These calculated values have been blurred a little, so none is exact.

With the approximate DFT (r2SCAN) functional, the GB segregation energy at the energetically preferred site for Mn in Ta at 400 K works out to -0.83 eV.
Here the association energy for neutral defects (energy cost of separating the pair) for Ge on the Y site adjacent to Ge on the Y site in cubic yttrium sesquioxide (Ia-3) is given by approximate hybrid DFT (HSE06) as about 2.23 eV.
For the association energy for (Sn_Si-Sn_Si)^{×} from Sn_Si^{×} + Sn_Si^{×} (energy cost of separating the pair) of Sn on the Si site adjacent to Sn on the Si site in quartz (silicon(IV) oxide) (P3_221), approximate hybrid DFT (HSE06) yields -0.26 eV.
Method: approximate DFT (r2SCAN); property: segregation energy from bulk InP; structure: selenium substituted for arsenic or phosphorus at the interface between In0.5Al0.5As and the InP(001) substrate (1.43 × 10¹⁴ atoms per square centimeter); value: about 0.01 eV.
For reference, the approximate DFT (r2SCAN) vacancy formation energy for the Cu–vacancy pair moving on the Al sublattice in aluminium is about 0.87 eV.
This section concerns a BiTeCl/InSe heterobilayer (remark: this method failed a lab check: barrier for holes), whose valence band discontinuity ΔEv (positive if higher in InSe) in approximate r2SCAN+rVV10 with HSE06 band edges is 0.20 eV.
The approximate hybrid DFT (HSE06) data give the charge-state transition level (-3/-2) under the CBM for Y on the Hf site adjacent to an O-site vacancy in monoclinic hafnium(IV) oxide (remark: at or just beyond a band edge in HSE06) as 0.36 eV.
For a system consisting of a hafnium–oxygen divacancy in monoclinic hafnium(IV) oxide (P2_1/c) (remark: the host may rearrange around v_Hf–v_O(+1); the host may rearrange around v_Hf–v_O(0)), the approximate DFT (r2SCAN) charge-state transition level (0/+1) referenced to the VBM is about 0.38 eV.
The value we adopt for the approximate hybrid DFT (HSE06) total energy with the impurity replacing Ge in the interior of Ge minus that with it at the main interface site of Mg_Ge or Mg_Si at the Si0.5Ge0.5/Ge(001) heterointerface (1.55 × 10¹⁴ atoms per square centimeter) (remark: the alloy is an ordered stand-in) is about 0.0 eV.
The approximate r2SCAN with HSE06 band edges number for the Schottky barrier Φp of a Sc/ZnO (10-10) Schottky junction (remark: this method failed its lab check) is about 3.47 eV.
Approximate PBE0 puts the charge-state transition level (-1/+1) referenced to the VBM for C on the O site adjacent to Hf on the Ga site in beta-gallium sesquioxide at about 3.54 eV.
In the approximate hybrid DFT (HSE06) description of Ga on Mg's site next to interstitial H in MgO (Fm-3m), the metastable charge-state transition level (+1/+2) under the CBM is 2.47 eV.
Evaluating the charge-state transition level (-1/0) referenced to the VBM for O on the F site in fluorite calcium difluoride with approximate PBE0 gives about 4.17 eV.
Note that the approximate hybrid DFT (HSE06) metastable charge-state transition level (-1/0) referenced to the VBM for Ca on the Hf site adjacent to a Li interstitial defect in m-hafnium(IV) oxide is 0.50 eV.
Method: approximate DFT (r2SCAN); property: segregation energy from bulk InP; structure: Mg in place of Ga or In at the interface of In0.5Ga0.5As on InP(001) (1.43×10¹⁴ per cm²); value: about -0.10 eV.
For the shift in the Schottky barrier for electrons of the Sb_Ge substitutional defect with 1 Ti, 1 Ge and 2 Si nearest neighbors at site 2 in plane 1 of Si0.5Ge0.5/a-Ti0.62(Si,Ge)0.38 interface sample 2, approximate r2SCAN (VASP, relaxed, spin orbit: False) yields about -0.30 eV.
